A fitted model's guesses for materials that may not exist

Formula & Space group & Functional & Result \\
\hline
CsKBaAl$_2$GeO$_7$ & Pna2$_1$, no. 33 & ML-r2SCAN meta-GGA & cohesion energy 5.35 eV/atom \\
Sr$_7$H$_{12}$F$_2$ & P$\bar{6}$, no. 174 & ML-HSE06 hybrid DFT & predicted direct band gap 5.16 eV \\
NbV2Mo2 & R-3m & ML-r2SCAN meta-GGA & energy of the lowest plasmon mode 10.9 eV \\
K$_4$SiS$_4$ & P4$_2$/nmc, no. 137 & ML-r2SCAN meta-GGA & r2SCAN band gap without spin-orbit coupling 3.56 eV \\
PdSi$_{23}$ & Pm$\bar{3}$n, no. 223 & ML-r2SCAN meta-GGA & vibrational Helmholtz free energy at 100 K 56.3 meV per atom \\
CuAl$_5$Sn$_4$ & P4/mmm, no. 123 & ML-r2SCAN meta-GGA & interband contribution to ε$_2$ at 0.75 eV 84 \\
RbLaI4 & C2/c & ML-r2SCAN+rVV10 & E-modulus 14.0 GPa \\
MgAu6In & P4/mmm & ML-r2SCAN meta-GGA & C$_{11}$ 150 GPa \\
LaNi$_5$Ga$_2$ & Immm, no. 71 & ML-r2SCAN meta-GGA & interband contribution to ε$_2$ at 1.25 eV 39.8 \\
SrNi$_3$Ir$_8$ & R3m, no. 160 & ML-r2SCAN meta-GGA & negative ratio of transverse to axial strain 0.309 \\
Re2Ni3Ir4 & C2/m & ML-r2SCAN meta-GGA & reflectance at 650 nm 66.4 % \\
BaSrLaNbP4 & P1 & ML-r2SCAN meta-GGA & polaronic hole mass 1.22 m_e \\